## Rb3Zn4Cu3Se5S2 in P-1
ML-HSE06 results
E_f: -0.86 eV per atom

## Cu15Ge24Bi in P3m1
ML-r2SCAN results
E_f: 0.10 eV per atom

## CaMg6Ni6(011) surface in Immm
ML-r2SCAN results
workfunction: 3.35 eV

## CoTaTe2 in P21/c
ML-r²SCAN+D4 results
estimated Eg: 0.00 eV

## VRh on AlSb(110)
ML-r2SCAN results
interfacial energy γ: 0.06 J m-2

## PbC4O4 in I4/mcm
ML-GW (G₀W₀@r²SCAN) results
estimated Eg: 4.16 eV

## mercury selenide (HgSe) in P3221, point defect O_Se, growth conditions giving the lowest defect formation energy
ML-r²SCAN+rVV10 with HSE06 band edges results
remark: further charges may be stable
defect formation energy at mid-gap: 0.84 eV

## In(101) in contact with Li2CO3(001) (zabuyelite type)
ML-r²SCAN+rVV10 results
remark: this method failed a lab check
ideal work of separation: 0.29 J m-2

## PbGe2Te3 in P-62m, Te migration by the interstitial mechanism, path: the easiest
ML-r²SCAN+rVV10 on a learned potential's paths results
migration barrier Em: 0.22 eV

## ZnAs2S6 in C2/c, point defect S_Zn
ML-r²SCAN with HSE06 band edges results
remark: further charges may be stable
(0/−1) defect level above the top of the valence band: 1.65 eV

## amorphous SiO2/HfO2 stack with a layer of germanium oxide at a cation areal density of 3.6×10¹⁴ cm⁻²
ML-r2SCAN results
remark: a learned potential made the glass; this method failed a lab check; the HfO2 is largely crystalline
change in threshold voltage: -0.060 V

## Rh(111) in contact with HfGeO4(001) (scheelite type)
ML-r²SCAN+rVV10 with HSE06 band edges results
Schottky barrier Φn: 2.33 eV

## NaGa8Cu7Bi2O19 in P-1
ML-r2SCAN results
K0: 136 GPa

## Sr3As2S8 in R-3m
ML-r²SCAN+rVV10 results
me*: 0.40 m₀

## a-SiO2/a-HfO2 (oxide layer: 50% Nb + 50% Lu, 10.9×10¹⁴ cations/cm²)
ML-r2SCAN results
remark: a learned potential made the glass; this method failed a lab check; the HfO2 is largely crystalline
change in threshold voltage: -0.064 V

## Ti2Al2ZnGaAg2Pt in P42/mmc
ML-r2SCAN results
estimated Eg: 0.00 eV

## amorphous Ni-H-Si-C (26 at.% H, 22 at.% Si and 13 at.% C, balance Ni, ρ = 2.465 g/cm³)
ML-r²SCAN+rVV10 results
remark: a learned potential made the glass
ΔEf: 0.09 eV per atom

## K2ZrN2 in P-3m1
ML-DD-r²SCANH results
estimated Eg: 2.21 eV

## amorphous Ge15Se62S23
ML-r²SCAN+rVV10 results
remark: a learned potential made the glass
E: 11.6 GPa

## Sn(100)/single-layer MoSSe (S side down) junction
ML-r²SCAN+rVV10 with HSE06 band edges results
remark: this method failed a lab check
Schottky barrier Φn: 0.35 eV

## Ba2SrCa6 in C2/m, (001) surface
ML-r2SCAN results
workfunction: 2.57 eV

## BaMg4O9 in P2/c
ML-r²SCAN+U and PBEsol+U results
static dielectric constant ε0: 10.6

## cadmium silicon phosphide chalcopyrite, interstitial Cd (Cd_i) diffusion, ion charge: 2, path: the easiest
ML-r²SCAN+rVV10 on a learned potential's paths results
migration barrier Em: 0.16 eV

## Y3Mg3Ga9Cu in P21, interchange of one Y atom and one Cu atom, charge: 0
ML-r2SCAN results
antisite pair formation energy (nearby sites): 2.27 eV